A fitted model's guesses for possibly hypothetical materials.

ML-r²SCAN run on Yb₄Sm₂Mo₃H₁₈ (space group F4̄3m, cubic), at 300 K finished: lattice thermal conductivity without isotope scattering = 4.7 W/m-K
ML-r2SCAN, from the Fermi surface run on Ni2Ga2Al (space group P-3m1) finished: mean plasma energy ħω_p = 5.57 eV
ML-r2SCAN+rVV10 with HSE06 band edges run on CuCrO₂ (11̄02) deposited on Ga₂AsP (100) [zincblende (110)], coincidence cell 2 finished: valence band offset of CuCrO₂ with respect to Ga₂AsP = -0.78 eV
ML-r²SCAN run on La₇YbSb₇P (space group Amm2, orthorhombic), (100) surface finished: γ_surf = 0.61 J m-2
ML-r²SCAN run on amorphous SiO₂/HfO₂ stack with an oxide layer whose cations are 75% dysprosium and 25% cerium (remark: a learned potential made the glass; this method failed a lab check; the HfO2 is largely crystalline) finished: gate threshold voltage shift = -0.437 V
ML-r2SCAN+rVV10 run on 1L-Sb₂Te₃ on a Mg (0001) electrode finished: unrelaxed separation energy per unit area = 0.75 J m-2
ML-r²SCAN run on bcc Ta, Fe at infinite dilution finished: enthalpy of dissolution of the solute from its elemental form = 0.37 eV
ML-r²SCAN run on amorphous Ga₀.₅₆Zn₀.₃Zr₀.₁₄O₁.₄₂ (remark: a learned potential made the glass) finished: static dielectric constant = 13.5
an ML model of a learned potential run on amorphous Ga₀.₅₈Al₀.₃₂Y₀.₁O₁.₅ finished: ρ_mass = 4.01 g cm⁻³
ML-r²SCAN run on YFe8Al4 (space group I4/mmm), (112) surface finished: γ_surf = 1.94 J m-2
ML-r2SCAN with HSE06 band edges run on Zn₂Zr₃O₈ (space group C2/m, monoclinic), silicon at the zirconium position (remark: further charges may be stable) finished: trap level Et − Ev (0/-1) = 4.58 eV
ML-r2SCAN+rVV10 with HSE06 band edges run on GaAs (110) covered by NbGa₃ (101) (remark: this method failed a lab check) finished: ΦBn = 0.67 eV
ML-r²SCAN run on film of Zn on F-terminated diamond (111) finished: specific interface energy γi = -5.00 J m-2
ML-HSE06 run on amorphous Y₀.₉Ta₀.₀₇La₀.₀₃O₁.₅₇ (remark: a learned potential made the glass) finished: estimated E_gap (incl. tail states) = 4.81 eV
ML-r²SCAN run on Ta₈MnCo₃O₂₄ (space group C2, monoclinic) finished: formation energy from the elements = -2.74 eV atom⁻¹
ML-r²SCAN run on TlCu₂Sb₂ (space group I4/mmm, tetragonal), (105) surface finished: vacuum work function = 4.23 eV
ML-r²SCAN run on W with Al in solid solution (850 K) finished: ΔG_seg (bulk → GB) = -0.54 eV
an ML model of a learned potential run on amorphous Al₀.₇Y₀.₃OxNy (N/(N+O) = 0.05) finished: ρ_mass = 3.72 g cm⁻³
ML-r2SCAN+rVV10 run on LiScSeS (space group R3m), Li and Se on each other's sites, charge: 0 finished: antisite pair formation energy (nearby sites) = 3.97 eV
ML-RPBE run on Au₆VGa₅ (space group P2/m, monoclinic), (111) surface finished: E_ads of OH (RPBE) = -0.44 eV
ML-r2SCAN+rVV10 run on bilayer Mo₂FeCl₁₀ (remark: this method failed a lab check) finished: work of adhesion = 0.212 J m-2
ML-HSE06 run on Y2CSe (space group R-3m) finished: estimated energy band gap = 0.23 eV
ML-r2SCAN+rVV10 run on amorphous Bi₀.₃₉Ta₀.₃₃Al₀.₂₈O₁.₈₃ (remark: a learned potential made the glass) finished: Young's modulus of elasticity = 76 GPa
ML-r2SCAN+rVV10 run on amorphous Ge10In9Te60Se21 (remark: a learned potential made the glass) finished: Young's modulus of elasticity = 20.4 GPa
ML-HSE06 run on Hg₂YF₈ (space group P1̄, triclinic) finished: estimated energy band gap = 0.37 eV
ML-HSE06 on a learned potential's paths run on Tb₄Si₂O₇S₃ (space group I4₁/amd, tetragonal), oxygen vacancy (V_O) diffusion, ion charge: -2, path: the easiest finished: migration barrier = 0.74 eV
ML-r²SCAN run on ScV₃N₈ (space group P6/mmm, hexagonal) finished: electron-phonon resistivity at 300 K = 66 micro-ohm cm
ML-r2SCAN+rVV10 run on Na₃PaS₈ (space group P1̄, triclinic) finished: formation energy from the elements = -1.10 eV atom⁻¹
ML-r2SCAN+rVV10 run on CuAu (101)/CaCO₃ (101̄4) (calcite type) interface (remark: this method failed a lab check) finished: interfacial work of separation = 0.58 J m-2
ML-r²SCAN run on HfSiO₄/W₃Co interface (remark: a learned potential made the glass) finished: unrelaxed interfacial separation energy per unit area = 1.80 J m-2
ML-r2SCAN+rVV10 run on Ca₅Mg₄As₅Pb (space group Pbca, orthorhombic) (remark: without LO-TO splitting) finished: highest Γ-point phonon frequency = 324 cm^-1
ML-r²SCAN run on AgNbO₃ (space group P4/mbm, tetragonal) finished: shear modulus = 75 GPa